# Approximate values from a learned model for possibly hypothetical materials

ML-DFT-HSE06 predicts that the barium vanadium fluoride BaV2F12 [Fd-3] has a predicted bandgap of 5.33 eV. ML-DFT-r2SCAN gives the Ti-Ta-Ru compound TiTa3Ru4 [Pmmm] a G-modulus of 83 GPa. ML-r2SCAN+rVV10 gives Ba2B2Se5 [P1] (remark: without LO-TO splitting) a highest phonon wavenumber at q = 0 (without LO–TO splitting) of 829 cm-1. ML-r2SCAN+rVV10 with HSE06 band edges predicts that a C2/c GdNbO4 (22-1)/Pnma YF3 (101) stack (remark: 4f levels left out) has a band offset VBM(film) − VBM(substrate) of 2.90 eV.